Sr2La2Re2AgO16 (P21) / ML-HSE06 / predicted bandgap: 1.5 eV
La2Ba5O7 (#115) / ML-HSE06 / predicted bandgap: 0.0 eV
Cu5Mn2P4O18H2 (#2) / ML-HSE06+D3 / predicted bandgap: 3.1 eV
Zn2Na4Si23 (#131) / ML-HSE06 / predicted bandgap: 0.0 eV